Values estimated by a neural network for known or invented materials (not calculations):

formula, symmetry, case, method, remark, result
triclinic AlInSi2S6, "P1, triclinic", "(-111) surface plane, from the bulk band edges", ML-hybrid DFT (HSE06), -, ionization energy 6.84 eV
tetragonal AlAg15Mg4, "P4/mmm, tetragonal", -, ML-DFT (r2SCAN), -, predicted band-gap energy 0.00 eV
amorphous Fe60N24C9H7 at 2.494 g/cm³, -, -, ML-DFT (r2SCAN), a learned potential made the glass, zero-frequency dielectric constant 13.7
Sn9H10BF3Br3P, P21, -, ML-r²SCAN+rVV10, -, formation energy per atom -0.55 eV per atom